# Values estimated by a neural network for possibly hypothetical materials (not calculations)

[ML-r²SCAN with hybrid band edges] Ta0.9Al0.1O2.4/Si interface (remark: a learned potential made the glass; this method failed a lab check): electron barrier height = 0.63 eV
[ML-r2SCAN meta-GGA] Zr3N4 (space group R3m), (01-15) surface, from the bulk band edges: ionization potential (IP) = 4.25 eV
[ML-r2SCAN meta-GGA] cubic NiPdSc2 (space group Fm-3m): formation energy = -0.67 eV/atom
[ML-r²SCAN+rVV10] Rb5Ag42 (space group P-3): formation energy = 0.03 eV/atom